However they are worded, all statements below give machine-learned estimates of the named method's results, not calculations or measurements. Some random noise has been added.

With the estimated r²SCAN+rVV10 functional, the relaxed work of separation (impurity left on the energetically preferred surface) for a film of Ir(001) on Al2O3(100) (β-gallia type) with 4.6 F atoms per square nanometre at the interface (remark: this method failed a lab check: a work of adhesion's change between two substrates) works out to about 1.0 J/m².
The estimated HSE06 result for the binding energy (positive if bound) for neutral pair from neutral constituents of Nb_{Si}–Feᵢ in Si-I is 1.4 eV.
Entry for a film of Ru(0001) on rock salt-type MgO(110) with 8.0 F atoms per square nanometre at the interface (remark: not checked against measurements): estimated r²SCAN relaxed separation work = 2.0 J/m².
Turning to In on Si's site next to interstitial Cr in diamond cubic Si (Fd-3m), the estimated HSE06 binding energy for neutral pair from neutral constituents (positive = bound) amounts to 1.4 eV.
Density functional theory with estimated HSE06 puts the binding energy (positive if they attract) (between neutral defects) for the carbon–hydrogen complex (C_i–H_O) in tetragonal tin monoxide at about 2.0 eV.
In the case of Cu(001)/anti-anatase-type Mo2N(001) with 1/2 ML of N between film and substrate (remark: not checked against measurements), the relaxed separation work (lower of the values for leaving the impurity on the film or on the substrate) from estimated r²SCAN is 1.0 J/m².
For Na(110) on rhombohedral perovskite-type LaAlO3(10-10) with 6.4e14 atoms/cm² of S trapped beneath the film (remark: not checked against measurements), the estimated r²SCAN work of separation (relaxed separated slabs minus the joined interface, per unit area, with the impurity on its preferred side) is about 0.3 J/m².
